Properties predicted by machine learning for known or invented materials (not calculations)

1. MgPdTeS6 (P321), (10-10) surface: ML-DFT (r2SCAN) surface energy γ 0.3 J/m²
2. Zn2Si5O12 (P2, No. 3): ML-hybrid DFT (HSE06) predicted energy band gap 6.0 eV
3. TaPd3 in contact with Ga2AsSb(001): ML-DFT (r2SCAN) interfacial energy γ 0.4 J/m²
4. Ti3CuC (Pm-3m), (210) surface: ML-DFT (r2SCAN) work function 3.7 eV
5. W3Cu on amorphous Al2O3: ML-DFT (r2SCAN) (remark: a learned potential made the glass) unrelaxed interfacial separation energy per unit area 1.9 J/m²
6. Cu2SiSe3 (Cc, No. 9), (010)-oriented surface, from the bulk band edges: ML-r2SCAN+rVV10 IP 5.1 eV
7. Ba4SrAs4 (Cmce, No. 64), point defect H_{i}: an ML model of the study of a defect (r2SCAN, against HSE06's band edges) (remark: further charges may be stable) E_f(defect) at EF = (EV + EC)/2 for the most favorable chemical potentials 0.7 eV
8. SiBr3F (Pnma, No. 62): ML-DFT (r2SCAN) (remark: without LO-TO splitting) highest optical phonon frequency at Γ 732 cm-1